Machine-learning estimates, not calculations

We ran estimated r2SCAN+rVV10 on skutterudite IrAs3(100) on orthorhombic SrZrO3(001) and found that its work of interfacial separation is 0.82 J/m^2.

When Fd-3m LiZn(100) on P-6m2 WC(10-10) is calculated with estimated r2SCAN+rVV10, the work of interfacial separation is 2.6 J/m^2.

We ran estimated r2SCAN+rVV10 on Pmmm KAuO2(001) on P-3m1 ThCu2P2(0001) and found that its work of interfacial separation is 0.39 J/m^2.

We ran estimated r2SCAN+rVV10 on CsCl-type TmTl(111) on tetragonal CaHCl(001) (remark: this method failed a lab check: work of separation) and found that its work of interfacial separation is 0.52 J/m^2.

We ran estimated r2SCAN+rVV10 on hexagonal InGaO3(0001) on hexagonal CuScO2(10-10) and found that its work of interfacial separation is 1.71 J/m^2.

When Zn(0001) on top of YB-terminated aluminium diboride-structured YB2(11−21) is calculated with estimated r2SCAN+rVV10 (remark: this method has passed no lab check, and failed one on pairs that react), the work of separation (WoS) is 1.81 J/m^2.

When Fm-3m Mg2Ge(110) on R-3m KErTe2(10-14) is calculated with estimated r2SCAN+rVV10, the work of interfacial separation is 0.86 J/m^2.

When orthorhombic W2C(101) on orthorhombic Zr3AlN(001) is calculated with estimated r2SCAN+rVV10, the work of interfacial separation is 4.53 J/m^2.

When tetragonal YSi2(001) on fluorite CaF2(110) is calculated with estimated r2SCAN+rVV10 (remark: this method failed a lab check: work of separation), the work of interfacial separation is 0.44 J/m^2.

We ran estimated r2SCAN+rVV10 on cubic HfRu(100) on cubic SrCl2(110) (remark: this method failed a lab check: work of separation) and found that its work of interfacial separation is 0.95 J/m^2.

When P-6m2 WC(11-20) on Fm-3m PbSe(110) is calculated with estimated r2SCAN+rVV10 (remark: this method failed a lab check: work of separation), the work of interfacial separation is 1.8 J/m^2.

When bcc W(110) on cubic Si(111) is calculated with estimated r2SCAN+rVV10 (remark: this method failed a lab check: work of separation), the work of interfacial separation is 3.84 J/m^2.